ML-r2SCAN+rVV10 predicts that amorphous Zr48Mn38Na14 oxynitride with 50% N (remark: a learned potential made the glass) has a ΔE_form of -2.04 eV per atom.

ML-r2SCAN+rVV10 predicts that amorphous 38.9TiO2–27.4ZnO–28.4WO3–5.3Nb2O5 (mol%) (remark: a learned potential made the glass) has a ΔE_form of -2.58 eV per atom.

ML-r2SCAN+rVV10 predicts that amorphous Fe81Pb10Sr9 oxynitride with 39% N (remark: a learned potential made the glass) has a ΔE_form of -1.23 eV per atom.

ML-r2SCAN+rVV10 predicts that amorphous As16Si14Se70 (remark: a learned potential made the glass) has a ΔE_form of -0.17 eV per atom.

ML-r2SCAN+rVV10 gives amorphous 64Bi2O3–23Nb2O5–13Al2O3 (mol%) (remark: a learned potential made the glass) a ΔE_form of -2.01 eV per atom.

ML-r2SCAN+rVV10 predicts that amorphous Hf0.49Al0.3Zr0.14La0.07O0.907N0.605 (remark: a learned potential made the glass) has a ΔE_form of -2.74 eV per atom.

ML-r2SCAN+rVV10 gives amorphous Ni41Si40N19 at 2.965 g/cm³ (remark: a learned potential made the glass) a ΔE_form of -0.23 eV per atom.

ML-r2SCAN+rVV10 gives amorphous 42TeO2–36HfO2–22TiO2 (mol%) (remark: a learned potential made the glass) a ΔE_form of -2.51 eV per atom.